CaIr₃Pt₂ (space group P6/mmm, #191) / ML-r2SCAN meta-GGA / plasma frequency ωp 4.9 eV
ordered FeIn₀.₂Ga₀.₈ (space group P4/mmm, #123) / ML-r2SCAN meta-GGA / plasma frequency ωp 3.1 eV
EuRuSi₂ (space group P2₁/m, #11) / ML-r2SCAN meta-GGA / plasma frequency ωp 2.3 eV
Ti4Ni15Sb (space group P4/mmm) / ML-r2SCAN meta-GGA / plasma frequency ωp 1.9 eV